Machine-learning estimates, not calculations

Formula	Functional	Remark	Work of separation [J/m²]
I4/mcm Ta2Si(211) grown on I4/mcm Ta2Ni(211)	ML-estimated r2SCAN+rVV10	-	5.09
I4/mmm NbGa3(001) grown on Pnma Ba3GeO(010)	ML-estimated r2SCAN+rVV10	this method failed a lab check: work of separation	1.04
Pm-3m ScAl3(100) grown on I-42d MgGeAs2(001)	ML-estimated r2SCAN+rVV10	this method failed a lab check: work of separation	1.9
Mg(0001)/SrO-terminated SrTiO3(001) (cubic perovskite structure) interface	ML-estimated r2SCAN+rVV10	this method failed a lab check: a work of adhesion's change between two substrates	0.68
Fd-3m HfMo2(111) on I4/mmm Gd2BiO2(001)	ML-estimated r2SCAN+rVV10	-	3.49
R-3m Sr3V2O8(01-12) grown on Pnma LaGaO3(100)	ML-estimated r2SCAN+rVV10	-	1.52
Fm-3m Pt(111) grown on R-3 CaPdF6(11-20)	ML-estimated r2SCAN+rVV10	this method failed a lab check: work of separation	1.13
Pnma Fe3C(110) grown on P63/mmc Ta2AlC(0001)	ML-estimated r2SCAN+rVV10	-	4.81
Fm-3m TaN(100) grown on P63/mmc Mg(0001)	ML-estimated r2SCAN+rVV10	-	1.45
Hf(0001)/ZrO2(110) (polar orthorhombic hafnia structure) interface	ML-estimated r2SCAN+rVV10	this method failed a lab check: a work of adhesion's change between two substrates	2.41
Pm-3m ScAl3(110) on Fm-3m Li2Te(111)	ML-estimated r2SCAN+rVV10	this method failed a lab check: work of separation	0.71
P213 CoSi(100) grown on Fm-3m Ni(111)	ML-estimated r2SCAN+rVV10	-	3.85
Fm-3m Co2MnGa(111) grown on Fd-3m Si(111)	ML-estimated r2SCAN+rVV10	this method failed a lab check: work of separation	4.1
P63/mmc Re(10-11) grown on R-3m B(10-11)	ML-estimated r2SCAN+rVV10	this method failed a lab check: work of separation	4.91
P6/mmm ZrB2(11-20) on Fd-3m Si(100)	ML-estimated r2SCAN+rVV10	this method failed a lab check: work of separation	3.23
Pm-3m SrHg(110) on P63/mmc TiSe(10-10)	ML-estimated r2SCAN+rVV10	-	1.02